Estimated by a model fitted to DFT

formula	theory	remark	W_sep [J/m^2]
VTc(110)/BaH2(001) interface	surrogate r²SCAN+rVV10	this method failed a lab check: work of separation	1.38
I-42d CuGaSe2(101) on P-3m1 MgCl2(0001)	surrogate r²SCAN+rVV10	-	0.15
LiNbO2(0001)/Er2O2Se(0001) interface	surrogate r²SCAN+rVV10	-	0.87
WC(10-11)/Hf3Si2(100) interface	surrogate r²SCAN+rVV10	-	4.39
Sr(111)/Ta-terminated tungsten carbide-type TaN(10−11) interface	surrogate r²SCAN+rVV10	this method has passed no lab check, and failed one on pairs that react	1.98
Ir(111)/RhTe(10-10) interface	surrogate r²SCAN+rVV10	-	2.29
I4/mmm Ca4As2O(001) on P4/nmm PrOBr(001)	surrogate r²SCAN+rVV10	-	0.29
V(110)/TiAl-terminated Ti3AlN(001) interface	surrogate r²SCAN+rVV10	this method has passed no lab check, and failed one on pairs that react	3.72